crystal  symmetry  theory  electron effective mass [electron masses]
monoclinic Y3Na4AlS8  C2/m  ML-r2SCAN+rVV10  0.57